ML-DFT-r2SCAN gives a-Al$_{2}$O$_{3}$ with a crystalline Y$_{3}$Pd overlayer (remark: a learned potential made the glass; this method failed a lab check) an effective work function of 3.3 eV. ML-r2SCAN+rVV10 gives monolayer BiOBr on As(0001) a unrelaxed work of separation of 0.2 J/m². ML-r2SCAN+rVV10 predicts that amorphous Ga14Se86 (remark: a learned potential made the glass) has a Young's modulus of 16 GPa. ML-DFT-r2SCAN gives tetragonal Ta$_{5}$ZrAl$_{2}$ [#115] a shear modulus of 47 GPa. ML-r2SCAN+rVV10 gives amorphous 70.5In$_{2}$O$_{3}$-20Ga$_{2}$O$_{3}$-9.5SnO$_{2}$ (mol%) (remark: a learned potential made the glass) a density of 6.6 g/cm³. ML-r2SCAN+U predicts that cubic Bi$_{2}$Pd$_{2}$O$_{7}$ [#227] has an estimated band gap of 0.6 eV. ML-r2SCAN+rVV10 predicts that cubic NaLi$_{3}$Mg$_{4}$Sb$_{4}$ [#215] has an estimated band gap of 1.5 eV. ML-HSE06 + spin-orbit coupling predicts that In$_{0.9375}$Ga$_{0.0625}$As$_{0.875}$Sb$_{0.125}$/In$_{0.875}$Ga$_{0.125}$P on GaSb(001) (remark: this method failed a lab check) has a hole barrier from the first layer into the second of 0.3 eV.